Estimates, from a fitted model

# ML-estimated stiffness coefficient C11 [GPa]; ML-estimated formation enthalpy [eV per atom]; ML-estimated total thermal conductivity [W/mK]; ML-estimated modulus of compression [GPa]; ML-estimated fusion temperature [K]
BiCO3, 120 -1.4 1.50 73 1074
P-3m1 Ca0.982Pb0.018O2H2, 100 -2.0 12.8 33 1015
Sc0.95V0.05Nb0.85O0.12, 147 -0.38 8.7 100 1601
K0.88Ti3.5Fe0.5O8, 228 -3.0 2.20 130 1655
Mg2TaN3, 364 -1.3 5.4 170 2126
Fe2.925Sr0.081Mg0.069Al1.9Ge2.55Ti0.45O12, 284 -2.3 3.28 170 1593
LuCo2B2C, 319 -0.49 24.0 210 1926
V3C, 382 -0.41 28.2 220 2189
Ti0.21V0.79, 184 -0.05 15.0 150 1811
F-43m GaCo4Sb5, 192 -0.20 5.1 110 1169
K3RbCr2O8, 50 -2.1 1.53 28 1065
Cr0.97Fe0.03, 346 0.07 25.5 160 2065
I41/a LiYbCl4, 54 -2.4 1.23 32 884
ordered K0.5Cs0.5Cl, 37.9 -2.3 1.38 17 924
LaNi2.75Fe2.25, 144 -0.17 18.9 110 1356
Nb0.89Mo0.11, 260 -0.05 39.0 180 2491
Ga2Co2Ir, 272 -0.31 12.9 190 1387
IrW2, 555 -0.10 23.4 350 2924
LuSn2, 112 -0.57 24.2 68 1346
Yb2SrPr2O7, 226 -3.6 2.38 130 2387
Mg3Ga9Si5Ni, 126 -0.14 20.0 74 761
Nb2.96Sn0.92Ta0.04, 242 -0.16 10.7 160 2060
Zn4Cd3S7, 101 -0.9 5.2 69 1601
K2NbBrO6, 82 -1.6 1.25 32 994
CrSn, 126 0.00 4.73 76 1194
MnGaIr, 255 -0.41 11.0 160 1553
Sm4Cd3Mo4O17, 224 -2.6 2.44 140 1732
Pb3BeTa2S9, 49.5 -0.9 0.71 35 1232
Rb3Lu2Br9, 32.1 -2.1 0.67 15 1031
K4MnCl6, 38.4 -2.1 1.35 21 820
CuSb3Rh5O16, 302 -1.2 6.7 200 1541
GaPd3, 218 -0.51 38.7 170 1452